Estimated by a model fitted to DFT

Q: What does ML-r2SCAN+rVV10 give for an orthorhombic PtSi(011)/orthorhombic IrGe(011) stack?
A: The W_sep is 3.5 J/m2.

Q: What does ML-r2SCAN+rVV10 give for TiSi(110) (FeB structure) with a V(110) overlayer (remark: this method has passed no lab check, and failed one on pairs that react)?
A: The W_sep is 4.1 J/m2.